{"formula": "tetraarsenic tetraselenide (As4Se4)", "sg": "P2_1/c, monoclinic", "case": "As_Se center", "xc": "ML-r²SCAN+rVV10 with HSE06 band edges", "remark": "further charges may be stable", "ε(+/0) − Ev [eV]": 0.4}